# Machine-learning estimates for possibly hypothetical materials (not calculations)

| compound | symmetry | case | method | result |
|---|---|---|---|---|
| AlCo | P4/mmm | (101) facet | an ML model of the study of adsorption in HSE06 (starting from r²SCAN's structures) | adsorption energy of H by HSE06 -0.81 eV |
| Ge6RhY2 | Cmce | (010) facet | ML-r²SCAN | adsorption energy of S by r2SCAN -1.88 eV |
| Be4Cu | R-3m | (01-18) facet | ML-RPBE | adsorption energy of H by RPBE -0.48 eV |
| HoYO2(O2) | Cm | (010) surface | ML-RPBE | adsorption energy of OH by RPBE 0.40 eV |